Surrogate-model predictions

* 4H-silicon carbide, nearest-neighbor Au(Si)–Si(C) pair: ML-estimated HSE06 (remark: shallow levels aren't counted) E(-/2-) - E_VBM 2.34 eV
* 2H-tungsten diselenide, nearest-neighbor Al(W)–Cu(i) pair: ML-predicted HSE06 (remark: shallow levels aren't counted) E(-/2-) - E_VBM 0.61 eV